A fitted model's guesses for possibly hypothetical materials (not first-principles results):

Crystal  Functional  γ<sub>int</sub> [J m⁻²]
film of Ni<sub>3</sub>Ge on diamond (111)  ML-r²SCAN  3.4
film of VAu<sub>2</sub> on InGaAs<sub>2</sub> (110)  ML-r²SCAN  0.7
film of ZrPd<sub>3</sub> on AlN (0001)  ML-r²SCAN  2.1
film of NbB<sub>2</sub> on 4H-SiC (000-1)  ML-r²SCAN  1.3
film of HfSi on GaN (000-1)  ML-r²SCAN  0.5
film of V<sub>2</sub>C on β-Ga<sub>2</sub>O<sub>3</sub> (001)  ML-r²SCAN  0.8
film of Ca<sub>2</sub>N on SiGe (100)  ML-r²SCAN  -0.1
film of LaOs<sub>2</sub> on GaP (110)  ML-r²SCAN  -1.0
film of Mo<sub>3</sub>Ga on Si (111), with interfacial Au  ML-r²SCAN  0.9
film of Ti<sub>2</sub>Pd on Si (111)  ML-r²SCAN  -0.1
film of CoSi on AlP (001)  ML-r²SCAN  1.9
film of ZrSi on SiGe (110)  ML-r²SCAN  1.3
film of TaSi<sub>2</sub> on GaSb (100)  ML-r²SCAN  1.6
film of Pt<sub>2</sub>Ga<sub>3</sub> on AlGaAs<sub>2</sub> (110)  ML-r²SCAN  0.8
film of Sc<sub>3</sub>Si<sub>5</sub> on ZnO (0001)  ML-r²SCAN  -4.6
RuAl on InGaP2(001)  ML-r²SCAN  0.6